Machine-learning estimates, not calculations

Q: What does ML-r2SCAN+rVV10 give for the I4/mcm Hf<sub>2</sub>Si(101)/Cmcm ScSi(010) interface?
A: The interface separation energy is 2.23 J/m^2.

Task: estimate the ML-r2SCAN+rVV10 result for the P6<sub>4</sub>22 TaSi<sub>2</sub>(0001)/R-3c TeO<sub>3</sub>(0001) interface (remark: this method failed a lab check: work of separation).
Answer: interface separation energy 5.24 J/m^2

Task: estimate the ML-r2SCAN+rVV10 result for the P6/mmm YSi<sub>2</sub>(10-11)/Fm-3m Ir(110) interface.
Answer: interface separation energy 4.69 J/m^2

Q: What does ML-r2SCAN+rVV10 give for the Pm-3m NbRh<sub>3</sub>(111)/P6<sub>3</sub>/mmc Ta<sub>4</sub>AlC<sub>3</sub>(0001) interface?
A: The interface separation energy is 5.37 J/m^2.